Estimated by a model fitted to DFT

{"formula": "4H-SiC", "case": "Cu atom occupying a Si site paired with P substituting for C", "xc": "ML-estimated HSE06", "binding energy (positive if they attract) (Cu_Si(-1) + P_C(+1) → Cu_Si–P_C(0)) [eV]": 1.16}
{"formula": "silicon", "case": "Pd_Si-S_Si complex", "xc": "ML-predicted HSE06", "fixed-charge binding energy for Pd_Si(0) + S_Si(+1) → Pd_Si–S_Si(+1) [eV]": 1.54}